Machine-learning estimates for real and hypothetical materials (not first-principles results).

We ran ML-r²SCAN+rVV10 on BaSrPoF2 in P4mm and found that its electron effective mass along the c axis is 0.57 m₀.
We ran ML-DFT (r2SCAN) on monoclinic Ca2Cu3TaO6 in C2/m, no. 12 and found that its electron effective mass along the c axis is 0.95 m₀.
When orthorhombic Rb2LiLuP2 in Ibam, no. 72 is calculated with ML-r²SCAN+rVV10, the electron effective mass along the c axis is 0.59 m₀.
When trigonal RaVTeO6 in P-31c, no. 163 is calculated with ML-DFT (r2SCAN), the electron effective mass along the c axis is 44 m₀.
We ran ML-r²SCAN+rVV10 on K2PuH6 in P-31m and found that its electron effective mass along the c axis is 5.3 m₀.
When monoclinic La3Y4NiGeSe13 in Cc, no. 9 is calculated with ML-r²SCAN+rVV10, the electron effective mass along the c axis is 1.87 m₀.
When Sr2AgCuO2F2 in P21 is calculated with ML-DFT (r2SCAN), the electron effective mass along the c axis is 0.88 m₀.
When orthorhombic BaMgMnTe3 in Cmcm, no. 63 is calculated with ML-r²SCAN+rVV10, the electron effective mass along the c axis is 0.81 m₀.